Approximate values: calculated results with some random noise added.

Note on trigonal Ti3O(10-10) on a rhombohedral ZnPdF6(01-12) substrate (remark: this method failed a lab check: work of separation): work of separation with approximate r2SCAN+rVV10 is about 8.48 J/m².
Question: For Zn in Ag at 550 K, what is the free energy of segregation to grain boundaries in approximate r2SCAN? Answer: about -0.3 eV.
Based on approximate HSE06, the migration barrier (in all three dimensions) for Ru diffusing interstitially in garnet YAG (q=+4, unpaired electrons: 2) (remark: In r2SCAN a form with the displaced host atom further from the guest, or the host further rearranged, lies up to 0.2 eV below the lowest compact form) is estimated at about 1.8 eV.
[approximate r2SCAN+rVV10 with HSE06 band edges] The conduction offset (film less substrate) for orthorhombic Sb2S3(100) covered by hexagonal BN(0001) is 2.86 eV.
The approximate HSE06 with spin–orbit coupling data give the shift of the electron barrier for silicon contacted by amorphous Ti0.33Si0.67 (sample 4) with Sb in place of Si at site 2 of plane 2 (4 neighboring Si atoms) as about -0.18 eV.
The approximate r2SCAN data give the upper bound on the migration barrier (in all three dimensions) for diffusion of Zn-site Mg via Zn vacancies in wurtzite zinc oxide (q=-2) as about 1.2 eV.
The table lists the approximate r2SCAN top of the highest hop in which the guest moves for diffusion of Co-site Nb via Co vacancies in hcp cobalt as 0.3 eV.
[approximate r2SCAN+rVV10 with HSE06 band edges] The electron barrier from the lower sheet into the upper for a BiOCl/W0.5Mo0.5Te2 heterobilayer is about -0.79 eV.
This section concerns Si substituting for Al or Ga at the Al0.25Ga0.75N/GaN(0001) interface (2.85×10¹⁴ per cm²), whose energy relative to the main interface site (in place of Ga, in the fifth atomic layer of GaN) in approximate r2SCAN is about 0.0 eV.
Approximate HSE06 transition level above valence band (0/-1) for N_{O} in cubic yttrium oxide: 2.95 eV.
With the approximate r2SCAN with HSE06 band edges functional, the electron barrier for a ZrGa2/SiGe(001) Schottky contact (remark: this method failed its lab check) works out to 0.7 eV.
Approximate HSE06 puts the metastable transition level below conduction band (+1/0) for the C_{O}-Y_{Zr} complex in m-zirconia at about 1.85 eV.
Applied to N on O's site next to Sb on Sn's site in rutile SnO2 (P42/mnm), approximate HSE06 gives the metastable transition level below conduction band (+3/+2) as 2.1 eV.
In approximate r2SCAN, the lowest energy found relative to the nearest pair (charge 0, 4.08 Å apart) associated with the Al_{Ge}-F_{O} complex in alpha-quartz germanium dioxide is about 0.60 eV.
Method: approximate r2SCAN; property: segregation energy (from the interior of In0.5Ga0.5P); structure: Sn replacing Al, Ga or In at the interface of In0.5Al0.5P grown on (001) In0.5Ga0.5P (1.55×10¹⁴ per cm²); value: about 0.0 eV.
For diffusion of Ir-site Pd via Ir vacancies in fcc iridium, approximate r2SCAN gives the activation energy of diffusion as about 4.01 eV.
